Approximate values from a learned model for materials that may not exist (not simulated directly)

ML-DD-RSH-CAM predicts that the Ag_{Cd} defect in CdAl₄As₄Se (space group R3m, no. 160) (remark: further charges may be stable) has a charge-state transition level (0/-1) referenced to the VBM of 0.7 eV. ML-DFT (r2SCAN) predicts that Mn in the Pd matrix (T = 850 K) has a GB segregation free energy of 0.0 eV.